Machine-learning estimates, not calculations

Fe(110)/CaGeN2(110) by surrogate r²SCAN+rVV10 (remark: this method failed a lab check: work of separation) → work of separation (WoS) 2.5 J m-2
ScTe(10-11)/V(100) by surrogate r²SCAN+rVV10 → work of separation (WoS) 2.7 J m-2
P6/mmm LaGa2(10-12) on Fm-3m PbS(110) by surrogate r²SCAN+rVV10 (remark: this method failed a lab check: work of separation) → work of separation (WoS) 1.5 J m-2
Au(001) on Ca-ended CaSnO3(010) (orthorhombic perovskite structure) by surrogate r²SCAN+rVV10 (remark: this method failed a lab check: a work of adhesion's change between two substrates) → interfacial cleavage energy 0.9 J m-2
PtTe2(0001)/TaSe3(001) by surrogate r²SCAN+rVV10 → work of separation (WoS) 0.4 J m-2
K(110)/Li2O(111) by surrogate r²SCAN+rVV10 (remark: this method failed a lab check: a work of adhesion's change between two substrates) → interfacial cleavage energy 0.2 J m-2
Co2MnGa(110)/PtCoO2(01-12) by surrogate r²SCAN+rVV10 → work of separation (WoS) 2.9 J m-2
LaFeO3(100)/HgCdTe2(100) [zincblende (110)] by surrogate r²SCAN+rVV10 → work of separation (WoS) 0.7 J m-2
Nb3Si(100)/TiSi(210) by surrogate r²SCAN+rVV10 → work of separation (WoS) 3.6 J m-2
Cu3Au(100)/Mg2NF(001) by surrogate r²SCAN+rVV10 (remark: this method failed a lab check: work of separation) → work of separation (WoS) 1.5 J m-2
hexagonal NbN(10-10)/TiSi2(111) [Fddd] by surrogate r²SCAN+rVV10 → work of separation (WoS) 1.7 J m-2
Fm-3m ScSb(100) on Im-3m Fe(100) by surrogate r²SCAN+rVV10 → work of separation (WoS) 3.3 J m-2
Ag(100)/YGa2(11-20) by surrogate r²SCAN+rVV10 → work of separation (WoS) 2.1 J m-2
R-3m MoB2(10-11) on Fd-3m C(100) by surrogate r²SCAN+rVV10 (remark: this method failed a lab check: work of separation) → work of separation (WoS) 5.6 J m-2
AlAs(100)/KF(100) by surrogate r²SCAN+rVV10 → work of separation (WoS) 0.6 J m-2
WS2(0001)/AlInAs2(112) [zincblende (110)] by surrogate r²SCAN+rVV10 → work of separation (WoS) 0.2 J m-2
β-MoTe2(001)/Nb(110) by surrogate r²SCAN+rVV10 → work of separation (WoS) 1.8 J m-2
LiGa(110)/ZrRh3(110) by surrogate r²SCAN+rVV10 → work of separation (WoS) 3.4 J m-2
ZrAl3(001)/MnPt(101) by surrogate r²SCAN+rVV10 → work of separation (WoS) 3.4 J m-2
MnPt(110)/LaRu2(111) by surrogate r²SCAN+rVV10 → work of separation (WoS) 3 J m-2
Hf(0001)/ZnTiO3(10−14) by surrogate r²SCAN+rVV10 (remark: this method failed a lab check: a work of adhesion's change between two substrates) → interfacial cleavage energy 2.9 J m-2
CoPt(001)/YPt2(110) by surrogate r²SCAN+rVV10 → work of separation (WoS) 4 J m-2
Ba2Nb5O9(001)/SrCl2(110) by surrogate r²SCAN+rVV10 (remark: this method failed a lab check: work of separation) → work of separation (WoS) 0.7 J m-2
Pm-3m PdCu3(100) on P6/mmm BaAg5(11-21) by surrogate r²SCAN+rVV10 → work of separation (WoS) 2.4 J m-2
HoHg(111)/AlN(10-10) by surrogate r²SCAN+rVV10 (remark: this method failed a lab check: work of separation) → work of separation (WoS) 2.4 J m-2
Zr3Te(110)/Ca(100) by surrogate r²SCAN+rVV10 → work of separation (WoS) 1.8 J m-2
LaZn(111)/hexagonal BN(0001) by surrogate r²SCAN+rVV10 (remark: this method failed a lab check: work of separation) → work of separation (WoS) 0.4 J m-2
Bi(0001) on PdSi(111) (MnP structure) by surrogate r²SCAN+rVV10 (remark: this method has passed no lab check, and failed one on pairs that react) → interfacial cleavage energy 1 J m-2
LaMg(100)/WSi2(001) by surrogate r²SCAN+rVV10 → work of separation (WoS) 3 J m-2
YSe(100)/trigonal La2O3(0001) by surrogate r²SCAN+rVV10 (remark: this method failed a lab check: work of separation) → work of separation (WoS) 0.9 J m-2
K(100)/ZnSe(110) by surrogate r²SCAN+rVV10 (remark: this method failed a lab check: work of separation) → work of separation (WoS) 0.7 J m-2
Li(110)/CaO(100) by surrogate r²SCAN+rVV10 (remark: this method failed a lab check: work of separation) → work of separation (WoS) 0.7 J m-2